Surrogate-model predictions

## wurtzite GaN, Mn_Ga substitutional defect paired with a single Re atom replacing Ga at nearest-neighbour distance
surrogate HSE06 results
binding energy (positive if they attract) (Mn_Ga(-1) + Re_Ga(+2) → Mn_Ga–Re_Ga(+1)): 1.22 eV